# Learned estimates of DFT results for materials that may not exist (not simulated directly)

formula	theory	remark	change in threshold voltage [V]
amorphous SiO2–HfO2 dielectric stack incorporating a layer of Rb–Y–O with cation fractions of 75% Rb and 25% Y	ML-DFT (r2SCAN)	a learned potential made the glass; this method failed a lab check; the HfO2 is largely crystalline	-1.74